Surrogate-model predictions

Task: estimate the ML-estimated HSE06 result for Co_int with charge 0 in wurtzite GaN.
Answer: migration barrier 0.7 eV

Q: What does ML-estimated r2SCAN give for interstitially diffusing W with charge 0 in ZrO2 (tetragonal)?
A: The migration enthalpy is 2.02 eV.

Q: What does surrogate HSE06 give for Mn on interstitial sites in the 0 charge state in zinc-blende BAs?
A: The migration barrier is 1.78 eV.

Q: What does ML-predicted r2SCAN give for La interstitial carrying total charge +1 in SiC (P63mc) (4H)?
A: The energy barrier for diffusion (excluding formation) is 1.87 eV.

Q: What does ML-r2SCAN give for interstitially diffusing S in the -2 charge state in ZnTe (zinc-blende)?
A: The rate-limiting migration barrier is 1.27 eV.

Q: What does ML-estimated r2SCAN give for the -4 state of Sr on Al moving with a neighbouring V_Al in AlAs (F-43m) (zinc-blende)?
A: The long-range migration barrier is 2.39 eV.

Q: What does ML-r2SCAN give for K_int, q = +1 in InP (zinc-blende)?
A: The migration energy is 1.19 eV.

Task: estimate the ML-predicted r2SCAN result for vacancy-mediated Y_Ti (V_Ti partner) carrying total charge -5 in TiO2 (I41/amd) (anatase).
Answer: migration barrier 2.23 eV